a-Nb₀.₆₅Zr₀.₃₅Ox | ML-r²SCAN+rVV10 (remark: a learned potential made the glass) | density 4.74 g/cm^3
Fe₀.₆₇B₀.₃W₀.₀₃ metallic glass | ML-DFT-r2SCAN (remark: a learned potential made the glass) | density 7.74 g/cm^3
amorphous Zr45Y55 | ML-DFT-r2SCAN (remark: a learned potential made the glass) | density 5.26 g/cm^3
amorphous silicon zirconium oxynitride (Si₀.₈₇Zr₀.₁₃O₀.₃₃₂N₁.₁₁₂) | ML-r²SCAN+rVV10 (remark: a learned potential made the glass) | density 3.33 g/cm^3
a-Si₀.₄₈P₀.₂₇Al₀.₂₅Ox | ML-r²SCAN+rVV10 (remark: a learned potential made the glass) | density 2.34 g/cm^3
a-Al₀.₇₇La₀.₁₆Ba₀.₀₇Ox | ML-r²SCAN+rVV10 (remark: a learned potential made the glass) | density 3.97 g/cm^3
Zr₀.₆₉Co₀.₁₇Al₀.₀₈Mo₀.₀₆ metallic glass | ML-DFT-r2SCAN (remark: a learned potential made the glass) | density 6.77 g/cm^3
amorphous Si93B7 oxynitride with 25% N | ML-r²SCAN+rVV10 (remark: a learned potential made the glass) | density 2.41 g/cm^3
a-In₀.₅₄Al₀.₃₈Zn₀.₀₈Ox | ML-r²SCAN+rVV10 (remark: a learned potential made the glass) | density 5.51 g/cm^3
Hf₀.₅₅Fe₀.₃₂Ta₀.₁₃ metallic glass | ML-DFT-r2SCAN (remark: a learned potential made the glass) | density 13.22 g/cm^3
amorphous Si59W28C13 oxide | ML-r²SCAN+rVV10 (remark: a learned potential made the glass) | density 3.43 g/cm^3
a-Si₀.₆₉Zr₀.₂₇Mg₀.₀₄Ox | ML-r²SCAN+rVV10 (remark: a learned potential made the glass) | density 3.02 g/cm^3